We used a machine-learned model to estimate what the named method would give for every value below; these are not calculations or measurements. Some random noise has been added.

This section concerns the 1NN complex of one Si atom in place of a host Sb atom with a single H atom replacing Sb in GaSb (F-43m), whose pair binding energy (neutral charge states, negative if unbound) in ML-predicted HSE06 is about 0.6 eV.
ML-predicted HSE06 puts the pair binding energy (energy of the isolated neutral defects minus that of the neutral pair) for a single Se atom replacing O immediately neighbouring interstitial Zn in Sc2O3 (Ia-3) at 0.4 eV.
Using ML-predicted HSE06, we find that the defect-pair binding energy (all species neutral, positive for attraction) for the Fe_i defect next to W substituting for Al in Al2O3 (R-3c) is 1.3 eV.
The entry for O on the As sublattice and one F atom in place of a host As atom in adjacent positions in the GaAs lattice records the ML-predicted HSE06 pair dissociation energy (energy needed to split the neutral pair into isolated neutral defects) as about 0.83 eV.
In ML-predicted HSE06, the defect-defect binding energy associated with the P_O substitutional defect adjacent to a single As atom replacing O in InGaZnO4 (remark: all defects neutral) is 1.04 eV.
In ML-predicted HSE06, the binding energy (drop in energy from two distant neutral defects to one neutral pair) associated with the Hf_Te substitutional defect and an extra W atom on the monolayer side by side in monolayer MoTe2 is about 1.6 eV.
Going by ML-predicted HSE06, the defect-pair binding energy for a pair of adjacent defects in Si3N4 comprising the Y-on-Si substitution and an empty N lattice site (remark: all defects neutral) should be about 5.4 eV.
If you need the binding energy (energy released when two neutral defects form a neutral pair) for an extra Hf atom between lattice sites directly beside interstitial Cr in zinc-blende GaP, ML-predicted HSE06 gives 1.14 eV.
ML-predicted HSE06 | the Zn_i defect with a single N interstitial as its nearest neighbour in La2O3 (P-3m1) (remark: all defects neutral) | binding energy | 4.3 eV
Going by ML-predicted HSE06, the association energy (energy released on pairing, with all species neutral) for InGaZnO4 (P2/m) with substitutional Si on the Zn site sitting right next to Li occupying one Ga site should be 4.8 eV.
Within ML-predicted HSE06, the pairwise binding energy for a single Li interstitial immediately neighbouring an interstitial Mn atom in BN (P63/mmc) (remark: all defects neutral) comes to 2.2 eV.
Turning to the nearest-neighbour pair of the Ru interstitial and Mn at an interstitial site in hafnon, HfSiO4, the ML-predicted HSE06 association energy (energy released on pairing, with all species neutral) amounts to 0.3 eV.
In the case of the nearest-neighbour pair of a single vanadium atom replacing Zn and Hf at an interstitial site in InGaZnO4 (remark: all defects neutral), the pairwise binding energy from ML-predicted HSE06 is -0.81 eV.
For the nearest-neighbour configuration of Br substituting for O and interstitial W in quartz-type GeO2, the defect binding energy (pair and separate parts all uncharged, positive means bound) expected from ML-predicted HSE06 is -0.3 eV.
